Task: estimate the ML-r2SCAN meta-GGA result for the La$_2$Si$_2$O$_7$ (1 1 0) surface [C2/m, no. 12].
Answer: surface energy γ 0.87 J m⁻²

Q: What does ML-r2SCAN meta-GGA give for ErWO4Cl [P63/m]?
A: The shear modulus is 28.3 GPa.

Q: What does ML-RPBE give for the (041) surface of BaRhAg4 [Cmcm]?
A: The workfunction is 3.18 eV.

Q: What does ML-HSE06 hybrid DFT give for the YAsO$_3$ (0 0 1) surface [P$\bar{1}$, no. 2] (from the bulk band edges)?
A: The ionisation energy is 6.45 eV.

Q: What does ML-HSE06 with spin–orbit coupling give for the In$_{0.6875}$Al$_{0.125}$Ga$_{0.1875}$As/In$_{0.25}$Ga$_{0.75}$As heterojunction grown on In$_{0.25}$Al$_{0.75}$As(001) (remark: this method failed a lab check)?
A: The band offset CBM(In$_{0.25}$Ga$_{0.75}$As) − CBM(In$_{0.6875}$Al$_{0.125}$Ga$_{0.1875}$As) is 0.07 eV.

Task: estimate the ML-r2SCAN+rVV10 result for C$_{11}$H$_8$Br$_3$HgN$_3$O [C2/m, no. 12].
Answer: estimated E$_{gap}$ 2.32 eV

Task: estimate the ML-r2SCAN+rVV10 result for InAs(110) [F$\bar{4}$3m] with a HfH$_2$(101) [I4/mmm] overlayer (remark: this method failed a lab check).
Answer: work of separation (WoS) 1.26 J m⁻²

Q: What does ML-r2SCAN with HSE06 band edges give for a Ti$_3$Pt contact on O-terminated diamond(110) (remark: this method failed a lab check)?
A: The n-type Schottky barrier height is 3.02 eV.

Task: estimate the ML-r2SCAN+rVV10 result for C$_{11}$H$_8$ClN$_5$O$_7$ [P$\bar{1}$, no. 2].
Answer: average electron effective mass 8.3 m0

Q: What does ML-r2SCAN meta-GGA give for Rb2LiGdY2W2O12 [P-3m1]?
A: The direction-averaged phonon thermal conductivity of the isotopically pure crystal at 300 K from the Boltzmann transport equation with r2SCAN is 2.68 W/m-K.

Task: estimate the ML-RPBE result for the Ni$_{12}$Ta$_7$Zn$_4$ (0 1 0) surface [C2/m, no. 12].
Answer: RPBE adsorption energy of HCOO -2.42 eV

Q: What does ML-HSE06 hybrid DFT give for CuAl$_2$O$_4$ [P4$_1$22, no. 91]?
A: The electronic part of the relative permittivity (ε$_{el}$) is 3.45.